Estimated by a model fitted to DFT

crystal & functional & remark & work of separation [J/m²] \\
\hline
Im-3m Cr(110) on P3121 GeO2(10-10) & ML-r2SCAN+rVV10 & this method failed a lab check: work of separation & 3.41 \\
Nb$_5$B$_6$(010)/CuS(0001) & ML-r2SCAN+rVV10 & - & 3.8 \\
AlInAs$_2$(112) [zincblende (110)]/SrSnO$_3$(001) & ML-r2SCAN+rVV10 & - & 1.66 \\
film of Pt(111) on SrHfO$_3$(001) & ML-r2SCAN+rVV10 & this method failed a lab check: a work of adhesion's change between two substrates & 1.47 \\